Compound & Space group & Method & Interband ε2 (0.75 eV) \\
\hline
tetragonal As₃Ca₆Ge₉Ir₁₄ZnZr₃ & #115 & ML-r2SCAN & 27 \\
rhombohedral GeMg₂Pt₃ & #166 & ML-r2SCAN & 49 \\
Hf10C6As5 & Pm & ML-r2SCAN & 9 \\
CaNiRuPt & Pmmm & ML-r2SCAN & 60 \\